Calculated results with some random noise added

Ge, interstitial H atom adjacent to substitutional Ga by approximate HSE06 => binding energy (positive if they attract) (Ga_Ge(-1) + H_i(+1) → Ga_Ge–H_i(0)) 1.06 eV
Si, interstitial C atom adjacent to substitutional B by approximate HSE06 => binding energy (positive if they attract) (Fermi level at the valence band's top) 1.82 eV
β-Si3N4 in P63/m, Si on the N site adjacent to Si-site Hf by approximate HSE06 (remark: some electrons of Hf_Si–Si_N(-3) may be the host's own; some electrons of Hf_Si(-2) may be the host's own) => binding energy (positive if they attract) (Hf_Si(-2) + Si_N(-1) → Hf_Si–Si_N(-3)) -0.33 eV
bixbyite In2O3 in Ia-3, Mg on In's site next to Mo on In's site by approximate HSE06 => binding energy (positive if they attract) (Mg_In(-1) + Mo_In(+3) → Mg_In–Mo_In(+2)) 1.22 eV
monoclinic HfO2 in P21/c, O-site S adjacent to Hf-site Nb by approximate HSE06 (remark: a level of Nb_Hf–S_O may be missing) => binding energy (positive if they attract) (Nb_Hf(+1) + S_O(+4) → Nb_Hf–S_O(+5)) -0.53 eV
alpha-Al2O3 in R-3c, Al-site vacancy adjacent to Al-site Y by approximate HSE06 (remark: Y_Al–v_Al can rearrange into a lower defect; v_Al can rearrange into a lower defect) => binding energy (positive if they attract) (between neutral defects) 1.46 eV
CdTe, cadmium divacancy by approximate HSE06 (remark: v_Cd–v_Cd can rearrange into a lower defect) => binding energy (positive if they attract) (v_Cd(-2) + v_Cd(0) → v_Cd–v_Cd(-2)) 0.36 eV
4H-SiC in P63mc, C-site vacancy adjacent to C-site Cl by approximate HSE06 (remark: Cl_C–v_C(+4) may not be converged) => binding energy (positive if they attract) (Cl_C(+3) + v_C(+1) → Cl_C–v_C(+4)) -0.51 eV
beta-Ga2O3 in C2/m, O-site C adjacent to Ga-site Al by approximate HSE06 => binding energy (positive if they attract) (Al_Ga(0) + C_O(-1) → Al_Ga–C_O(-1)) -1.06 eV
GaN, Ga-site Zn adjacent to Ga-site Fe by approximate HSE06 => binding energy (positive if they attract) (between neutral defects) 0.6 eV
A-La2O3, La-site vacancy adjacent to La-site Hf by approximate HSE06 (remark: the host may rearrange around v_La(0)) => binding energy (positive if they attract) (Fermi level at the host's own trapped hole's level) 0.51 eV
2H-WSe2 in P63/mmc, Se-site O adjacent to Se-site Cl by approximate HSE06 => binding energy (positive if they attract) (Cl_Se(0) + O_Se(0) → Cl_Se–O_Se(0)) 0.42 eV
h-BN in P63/mmc, O on N's site next to O on N's site by approximate HSE06 => binding energy (positive if they attract) (between neutral defects) 2.16 eV
alpha-quartz GeO2, Ge-site Y adjacent to O-site N by approximate HSE06 (remark: N_O–Y_Ge(+3) can rearrange into a lower defect; N_O–Y_Ge(+3) may not be converged; N_O–Y_Ge can rearrange into a lower defect; a lower state of N_O–Y_Ge(+3) may be missing; the host may rearrange around N_O(+2); Y_Ge can rearrange into a lower defect; the host may rearrange around Y_Ge(+1)) => binding energy (positive if they attract) (N_O(+2) + Y_Ge(+1) → N_O–Y_Ge(+3)) 2.95 eV
diamond (C), substitutional P adjacent to substitutional N by approximate HSE06 => binding energy (positive if they attract) (N_C(+1) + P_C(+1) → N_C–P_C(+2)) -0.71 eV
HfZrO4 in Pc, Al on Zr's site next to Ga on Hf's site, an ordered alloy by approximate HSE06 (remark: some electrons of Al_Zr–Ga_Hf(-4) may be the host's own; the host may rearrange around Al_Zr–Ga_Hf(-4); some electrons of Ga_Hf(-3) may be the host's own; the host may rearrange around Ga_Hf(-3)) => binding energy (positive if they attract) (Al_Zr(-1) + Ga_Hf(-3) → Al_Zr–Ga_Hf(-4)) 0.52 eV
wurtzite AlN in P63mc, Li on Al's site next to Sc on Al's site by approximate HSE06 => binding energy (positive if they attract) (Fermi level at the conduction band's bottom) 0.15 eV
bixbyite Y2O3, Y-site vacancy adjacent to Y-site Si by approximate HSE06 => binding energy (positive if they attract) (Si_Y(+1) + v_Y(-3) → Si_Y–v_Y(-2)) 1.15 eV
CuAu-I ordered In0.5Ga0.5As, Ga-site vacancy adjacent to In-site Si, alloy in an ordered configuration by approximate HSE06 (remark: Si_In–v_Ga can rearrange into a lower defect; v_Ga can rearrange into a lower defect) => binding energy (positive if they attract) (Si_In(+1) + v_Ga(-3) → Si_In–v_Ga(-2)) 1 eV
hafnon (HfSiO4), Hf-site Y adjacent to O-site N by approximate HSE06 => binding energy (positive if they attract) (N_O(-1) + Y_Hf(-1) → N_O–Y_Hf(-2)) -0.51 eV
GaAs, interstitial Li atom adjacent to Ga-site Mg by approximate HSE06 => binding energy (positive if they attract) (between neutral defects) 1.56 eV
monoclinic InGaZnO4 in P2/m, O-site vacancy adjacent to Ga-site Sn, alloy in an ordered configuration by approximate HSE06 => binding energy (positive if they attract) (between neutral defects) 1.06 eV
α-quartz SiO2, interstitial Na atom adjacent to O-site S by approximate HSE06 (remark: the host may rearrange around Na_i(-1)) => binding energy (positive if they attract) (Fermi level at the conduction band's bottom) 0.7 eV